Output of a DFT surrogate

Crystal	Symmetry	Theory	Estimated band gap [eV]
cubic Ca2O6RuTi	Fm-3m	ML-DFT (r2SCAN)	0.00
monoclinic Mg3O6TaZn	P21/m	ML-DFT (r2SCAN)	0.28
trigonal NaNb2Se3Te	P3m1	ML-DFT (r2SCAN)	0.00
cubic Ba2Cl6Mn	Fm-3m	ML-DFT (r2SCAN)	3.82
cubic ordered CdTe0.0625S0.9375	Im-3m	ML-r2SCAN+rVV10	0.28
monoclinic Ca5Sb3	C2/m	ML-r2SCAN+rVV10	0.00
orthorhombic lanthanum pyrosilicate	Pnma	ML-DFT (r2SCAN)	5.41
Sr2Cu4MoPb5Se4O8	R3c	ML-DFT (r2SCAN)	0.68